Machine-learning estimates, not calculations

Ca on Si's site next to I on N's site in Si2N2O (space group Cmc21) was studied in ML-HSE, where its binding energy E_b (Ca_Si^{-2} + I_N^{0} ⇌ (Ca_Si–I_N)^{-2}, energy released on pairing) equals 1.16 eV. A S_O-Ga_Cu pair in Cu2O (space group Pn-3m) was studied in ML-HSE, where its binding energy E_b (Ga_Cu^{0} + S_O^{0} ⇌ (Ga_Cu–S_O)^{0}, energy released on pairing) equals 0.08 eV.